# Estimates from a network trained on simulations for known or invented materials (not simulated directly)

Calculations on Pt(111) on a CuGaS2(101) substrate with ML-r2SCAN+rVV10 (remark: this method failed a lab check) yield an interface separation energy of 1.8 J/m². With ML-r2SCAN+rVV10, we obtain for LaTaO4(100) on a Sc4C3(100) substrate (remark: this method failed a lab check) an interface separation energy of 1.9 J/m². With ML-r2SCAN+rVV10, we obtain for TiSi2(001) [Fddd] on a ZnRh2O4(111) substrate (remark: this method failed a lab check) an interface separation energy of 3.4 J/m². With ML-r2SCAN+rVV10, we obtain for InTe(110) on a MgO(100) substrate, coincidence cell 2 (remark: this method failed a lab check) an interface separation energy of 0.3 J/m².